Estimated by a model fitted to DFT

Q: What does ML-r2SCAN give for the interstitial Cr atom, q = 0 in Al2O3 (R-3c) (corundum)?
A: The migration energy is 3 eV.

Q: What does surrogate HSE06 give for interstitial Co next to interstitial O in wurtzite GaN (P63mc) (remark: shallow levels aren't counted)?
A: The position of the +1/0 level above the VBM is 2.21 eV.

Q: What does ML-HSE06 give for the Ag_Hf-Ni_i pair in monoclinic HfO2?
A: The binding energy associated with Ag_Hf(-2) + Ni_i(+2) → Ag_Hf–Ni_i(0) is 2.41 eV.

Q: What does surrogate HSE06 give for a complex of a Sn atom occupying a Si site and a vacant Si site in alpha-quartz SiO2 (P3221)?
A: The energy gain upon Sn_Si(0) + v_Si(-1) → Sn_Si–v_Si(-1) is 2.68 eV.

Task: estimate the surrogate HSE06 result for the Co_C substitutional defect and interstitial O on neighbouring sites in 4H-SiC (P63mc) (remark: shallow levels aren't counted).
Answer: ε(+3/+1) above the valence band maximum 0.36 eV

Q: What does ML-HSE06 give for the Ag_Ga-Ni_Ga pair in beta-Ga2O3 (C2/m) (remark: shallow levels aren't counted)?
A: The +2/+1 ionization level above the VBM is 0.32 eV.

Q: What does surrogate HSE06 give for a complex of Cd in place of one Zr atom and a N atom at an interstitial site in monoclinic ZrO2 (P21/c)?
A: The pair binding energy at total charge -3 is -0.08 eV.